Rough figures, taken from calculations and perturbed at random.

We consider an oxygen–gallium divacancy in monoclinic Ga$_2$O$_3$ (remark: v_Ga–v_O can rearrange into a lower defect; v_Ga can rearrange into a lower defect), for which the approximate HSE06 E$_{bind}$ (neutral pair from neutral constituents, isolated defects minus complex) is about 5.49 eV.
For a vacancy of O next to a vacancy of Si in alpha-quartz SiO2 (P3221) (remark: a lower state of v_O–v_Si(+2) may be missing; v_O–v_Si(+2) may not be converged), the approximate HSE06 metastable (1+/2+) CTL above the VBM is 1.70 eV.
Property: transfer energy from bulk Si to bulk Ge; system: N in place of Ge or Si at the interface of Ge on Si(111) (1.95×10¹⁴ per cm²) (remark: another sort of site lies lower); approximate r2SCAN value: about 0.5 eV.
The table lists the approximate HSE06+SOC valence band offset E$_v$(CdS$_{0.75}$Te$_{0.25}$) − E$_v$(CdS$_{0.5}$Se$_{0.5}$) for the CdS$_{1-x}$Te$_x$ (x = 0.25)/CdS$_{1-x}$Se$_x$ (x = 0.5) interface grown on InP(001) as about 0.2 eV.
If you need the conduction band offset E$_c$(PtS$_2$) − E$_c$(WSSe) for a PtS$_2$/WSSe heterobilayer, approximate r2SCAN+rVV10 with HSE06 band edges gives about -0.59 eV.
As for interstitial Li at the Si$_{0.5}$Ge$_{0.5}$/Si(110) interface (1.19×10¹⁴/cm²) (remark: the alloy is an ordered stand-in), the energy change on moving the impurity from bulk silicon to the interface with approximate HSE06 comes out at -0.12 eV.
Based on approximate HSE06, the (1−/0) CTL below the CBM for the complex formed by a F interstitial defect and Sc incorporated on the Hf sublattice in monoclinic HfO$_2$ (P2$_1$/c) (remark: Sc_Hf–F_i(0) can rearrange into a lower defect; the host may rearrange around Sc_Hf–F_i(0); the host may rearrange around Sc_Hf–F_i(-1); Sc_Hf–F_i can rearrange into a lower defect) is estimated at about 4.4 eV.
The approximate PBE0 value of the (2+/4+) CTL above the VBM for La on Hf's site next to N on O's site in HfO2 (Pca21) (remark: La_Hf–N_O(+4) has rearranged away from the named sites; La_Hf–N_O(+4) may not be converged) is 1.05 eV.
For In0.125Al0.875P0.4375Sb0.5625/Zn0.8125Mg0.1875S0.3125Se0.0625Te0.625 on InP(110) (remark: this method failed a lab check: barrier for electrons), the conduction band offset E$_c$(Zn$_{0.8125}$Mg$_{0.1875}$S$_{0.3125}$Se$_{0.0625}$Te$_{0.625}$) − E$_c$(In$_{0.125}$Al$_{0.875}$P$_{0.4375}$Sb$_{0.5625}$) expected from approximate HSE06+SOC is 0.0 eV.
In this work, the rigid work of separation for a crystalline Nb$_3$Ti/ZrO$_2$ stack, with 7 interfacial O atoms per nm² (remark: a learned potential made the glass) at the approximate r2SCAN level is 2.5 J m-2.
Next is migration of the C interstitial in bulk 2H-WS$_2$ (P6$_3$/mmc, charge state 0), where approximate HSE06 puts the 2D migration barrier in the (0 0 1) plane at 2.5 eV.
The table lists the approximate r2SCAN+rVV10 work of separation for Fd-3m C(110) on P63mc AlN(11-20) as about 2.20 J m-2.
Next is Sc$_3$InN(110) [Pm$\bar{3}$m]/La$_2$Hf$_2$O$_7$(110) [Fd$\bar{3}$m] (remark: this method failed a lab check: a barrier's change between two metals on one substrate), where approximate r2SCAN+rVV10 with HSE06 band edges puts the hole injection barrier at about 4.58 eV.
Note that the approximate HSE06 E$_{bind}$ (neutral pair from neutral constituents, isolated defects minus complex) for a divacancy (V2) in diamond (C) is 3.9 eV.
Note that the approximate HSE06 metastable (1+/2+) CTL below the CBM for the complex formed by N incorporated on the O sublattice and a Ga antisite on the Zn site in InGaZnO$_4$ (P2/m, alloy with ordered site occupancy) is 2.46 eV.
